A fitted model's guesses (not simulated directly)

ML-DFT-r2SCAN run on OsCu2S4 (space group Imma, no. 74), paired Os-on-Cu and Cu-on-Os antisites, charge: 0 finished: energy to exchange two nearby atoms = 1.63 eV
ML-DFT-r2SCAN run on Ba4N2ICl (space group R-3m, no. 166) finished: electronic permittivity by r2SCAN = 5.06
ML-r²SCAN+rVV10 run on WSiS4 (space group R3m, no. 160), temperature: 300 finished: mean lattice thermal conductivity with one isotope of each element at 300 K by the Boltzmann equation in r2SCAN = 80 W/(m K)
ML-r²SCAN+rVV10 run on cubic ScPd3(110) grown on hexagonal cadmium selenide (10-10) (remark: this method failed a lab check) finished: work of separation = 1.74 J/m²
ML-r²SCAN+rVV10 run on stack of two Ta2CuSe4 monolayers (remark: this method failed a lab check) finished: work of separation = 0.390 J/m²
ML-DFT-r2SCAN run on Co22Fe58Si20 metallic glass (remark: a learned potential made the glass) finished: density = 7.28 g/cm³
ML-r²SCAN+rVV10 on a learned potential's paths run on La2Te3 (space group R-3m, no. 166), migration of the tellurium vacancy, ion charge: -2, path: the easiest finished: migration barrier = 1.19 eV
ML-r²SCAN+rVV10 with HSE06 band edges run on ε-GaSe(0001)/α-Cr2O3(0001) heterojunction finished: valence offset (film less substrate) = 0.71 eV
ML-r²SCAN+rVV10 run on a-Si0.7Y0.3OxNy (N/(N+O) = 0.11) (remark: a learned potential made the glass) finished: formation energy = -3.00 eV/atom
an ML model of a learned potential run on amorphous Si61Al32La7 oxide finished: density = 2.66 g/cm³
ML-DFT-HSE06 run on K7Na9Cd3Cu2P8 (space group P-1, no. 2) finished: predicted band gap = 1.43 eV
ML-r²SCAN+U run on Bi2CuCoO6 (space group P-1, no. 2) finished: bulk modulus = 102 GPa
ML-DFT-r2SCAN run on amorphous Hf73Ba21Sr6 oxide (remark: a learned potential made the glass) finished: static dielectric constant = 16.6
ML-r²SCAN+rVV10 run on copper(111)/monolayer zirconium trisulfide contact finished: unrelaxed work of separation = 1.50 J/m²
ML-DFT-r2SCAN run on AuLu7Mo12O48 (space group P1) finished: predicted band gap = 1.35 eV
ML-DFT-r2SCAN run on La2CoRuO6 (space group R-3) (remark: without LO-TO splitting) finished: top optical phonon = 662 cm⁻¹